formula, symmetry, theory, states at Fermi level with spin-orbit coupling [per eV per atom]
Ba2Pd6AuSb, C2/m, ML-DFT-r2SCAN, 0.329